Approximate values from a learned model for real and hypothetical materials (not simulated directly):

| crystal | method | remark | low-frequency dielectric constant |
|---|---|---|---|
| amorphous Si53Mg29B18 oxide | ML-r2SCAN | a learned potential made the glass | 5.43 |
| glassy Pb₀.₉₄Ti₀.₀₆Ox | ML-r2SCAN | a learned potential made the glass | 19.6 |